Mg17ScFe4Tc6Pd (space group I-43m) by ML-DFT (r2SCAN) => plasma frequency ωp 2.16 eV
ScRhCuAu (space group Pmmm) by ML-DFT (r2SCAN) => plasma frequency ωp 3.21 eV
Sr4Zn2In (space group R-3m) by ML-DFT (r2SCAN) => plasma frequency ωp 2.72 eV
Ca3Ir2Ga4 (space group C2/m) by ML-DFT (r2SCAN) => plasma frequency ωp 3.28 eV
ordered ZrSn0.5Si0.5 (space group Amm2) by ML-DFT (r2SCAN) => plasma frequency ωp 2.96 eV
Zr2Ti3Ir (space group P6_3/mmc) by ML-DFT (r2SCAN) => plasma frequency ωp 2.51 eV
Ba6Zn7CrInNi9 (space group Pmmn) by ML-DFT (r2SCAN) => plasma frequency ωp 2.21 eV
Mg2Co2Pb3 (space group C2/m) by ML-DFT (r2SCAN) => plasma frequency ωp 2.99 eV
MnAl3 (space group I-43m) by an ML model of the bands' velocities (r²SCAN, with PBEsol's spin-orbit correction) => unscreened plasma frequency ωp from the r²SCAN functional 1.70 eV
TiNiAg (space group P6/mmm) by ML-DFT (r2SCAN) => plasma frequency ωp 3.86 eV
Al6Cr6Co11Sn6W (space group R-3) by ML-DFT (r2SCAN) => plasma frequency ωp 1.63 eV
BaCrSe3 (space group Cmc2_1) by ML-DFT (r2SCAN) => plasma frequency ωp 1.56 eV
Sr6Ca7 (space group R-3m) by ML-DFT (r2SCAN) => plasma frequency ωp 1.93 eV
LiAgZn14 (space group Amm2) by ML-DFT (r2SCAN) => plasma frequency ωp 7.38 eV
Hf3VFe8 (space group Cmm2) by ML-DFT (r2SCAN) => plasma frequency ωp 2.97 eV
BaRh2Si2 (space group I4/mmm) by ML-DFT (r2SCAN) => plasma frequency ωp 3.40 eV
Y3Fe8Co (space group R-3m) by ML-DFT (r2SCAN) => plasma frequency ωp 2.97 eV
Y4PtGe8 (space group Pmm2) by ML-DFT (r2SCAN) => plasma frequency ωp 4.05 eV
Zr12Sc2Zn3Ag2Au5 (space group P-3m1) by ML-DFT (r2SCAN) => plasma frequency ωp 2.27 eV
CaPt2Al3 (space group Fm-3m) by ML-DFT (r2SCAN) => plasma frequency ωp 4.06 eV
Sc3CdSn3Ge2Sb2 (space group P-4m2) by ML-r²SCAN+rVV10 => plasma frequency ωp 4.42 eV
Y6SnGe2S3 (space group C2/m) by ML-DFT (r2SCAN) => plasma frequency ωp 2.35 eV
ScMgHf6 (space group Amm2) by ML-DFT (r2SCAN) => plasma frequency ωp 2.47 eV
CaZn6Si2 (space group P4/mmm) by ML-DFT (r2SCAN) => plasma frequency ωp 5.92 eV
Ti2MoPd (space group P4/mmm) by ML-DFT (r2SCAN) => plasma frequency ωp 4.46 eV
Sr6GaSn3Ge8 (space group C2) by ML-DFT (r2SCAN) => plasma frequency ωp 2.38 eV
La8SiAs3Te4 (space group R-3m) by ML-r²SCAN+rVV10 => plasma frequency ωp 3.36 eV
Pt5CuIn4 (space group Cm) by ML-DFT (r2SCAN) => plasma frequency ωp 5.61 eV
La5In3S (space group P6_3/mcm) by ML-DFT (r2SCAN) => plasma frequency ωp 1.61 eV
Ca5Mg10Fe3 (space group P-3) by ML-DFT (r2SCAN) => plasma frequency ωp 2.57 eV
MgRh2In (space group P4/mmm) by ML-DFT (r2SCAN) => plasma frequency ωp 5.43 eV
Hf6CO (space group P-31c) by ML-DFT (r2SCAN) => unscreened plasma frequency ωp from the r²SCAN functional 1.95 eV